Estimates, from a fitted model

For each compound: ML-estimated work function [eV]; ML-estimated thermal conductivity [W/(cm K)]; ML-estimated rigidity [GPa]
Co0.01Cu0.99H4Cl2O2 [Pmna] 5.78 0.0241 11
BaFeSeF 3.26 0.0231 28
Mg1.5Sn0.5N2 4.33 0.141 80
TlBi0.35Sb0.65Se2 4.92 0.0059 19
Ba5Ca3Ge3.2Sn0.8 2.64 0.0067 16
Nb0.87B1.84Ir0.16 4.55 0.353 200
MnO3 6.77 0.0500 17
HoN2 3.41 0.117 100
RbTlCl4 5.25 0.0070 4.7
Ne0.8C0.2 4.62 0.0460 2.8
SnH6CNF3 4.92 0.0107 8
AgBi(AsSe3)2 [P-31c] 5.37 0.0067 15
Co3Te2Ir 4.56 0.076 33
ordered Cd0.5Hg1.5C3S3N3Br 5.32 0.0113 7.1
Ag3P0.06As0.94S4 5.54 0.00372 13
PdBa 2.40 0.0137 15
CaHoGa2FeO7 4.35 0.0296 54
Sc0.8Y0.2 3.38 0.130 29